Predictions of a model fitted to DFT for possibly hypothetical materials (not first-principles results):

Na2CrF5 (C2/c, no. 15)
functional: ML-HSE06
lead of parallel spins over the best other order: -2 meV per magnetic atom

Cu4CoO3 (P-4m2, no. 115)
functional: ML-r2SCAN
lead of parallel spins over the best other order: -48 meV per magnetic atom

Hg2VSe3 (Cm, no. 8)
functional: ML-r²SCAN+rVV10
lead of parallel spins over the best other order: -4 meV per magnetic atom

Li9La5Cr12Ge2Ir (R3m, no. 160)
functional: ML-r2SCAN
lead of parallel spins over the best other order: -240 meV per magnetic atom

Ba4TiMnOs2O12 (P2_1/m, no. 11)
functional: ML-r2SCAN
lead of parallel spins over the best other order: -121 meV per magnetic atom

Th2Cu2Sn (P4/mbm, no. 127)
functional: ML-r2SCAN
lead of parallel spins over the best other order: 0 meV per magnetic atom

Cu2CoNd2O6 (P2_1/c, no. 14)
functional: ML-r²SCAN+U
remark: 4f moments left out
lead of parallel spins over the best other order: -84 meV per magnetic atom

BeNi4Mo3O16 (P3, no. 143)
functional: ML-r²SCAN+U
lead of parallel spins over the best other order: -4 meV per magnetic atom